Estimates for ideal, clean interfaces

Within ML-r²SCAN+rVV10, I-42d CuGaS2(101) on Pna21 CdP2(110) is found to have a work of separation of 1.12 J/m².

P-3m1 Ho2O2Se(01-11) deposited on P-3m1 SrMg2N2(0001) was studied in ML-r²SCAN+rVV10, where its work of separation equals 0.91 J/m².